{"compound": "Ca4SiTe2", "space_group": "I-42d", "method": "ML-HSE06", "estimated band gap E_g [eV]": 1.62}
{"compound": "ScRh₂In", "space_group": "P6₃/mmc", "method": "ML-r²SCAN", "rigidity modulus [GPa]": 34.8}
{"compound": "Mg₂FeTaO₆", "space_group": "R3", "system": "O vacancy diffusion, ion charge: 2, path: the easiest", "method": "ML-HSE06 on a learned potential's paths", "activation energy for migration [eV]": 1.17}
{"compound": "a-HfO₂/CoGa interface", "method": "ML-r²SCAN", "remark": "a learned potential made the glass; this method failed a lab check", "gate electrode EWF [eV]": 3.96}
{"compound": "In/CdZnTe₂ (110) stack", "method": "ML-r²SCAN", "areal energy density of the interface [J m-2]": 0.08}
{"compound": "a-HfO₂/Pb₃Ta interface", "method": "ML-r²SCAN", "remark": "a learned potential made the glass", "work of separation W_sep without relaxation [J m-2]": 0.33}
{"compound": "ScVN₂", "space_group": "R-3m", "system": "(10-14)-oriented surface", "method": "ML-r²SCAN", "work function Φ [eV]": 2.75}
{"compound": "Co(0001) on PdCoO2(01−11) (delafossite structure)", "method": "ML-r²SCAN+rVV10", "remark": "this method failed a lab check", "interfacial work of separation [J m-2]": 2.73}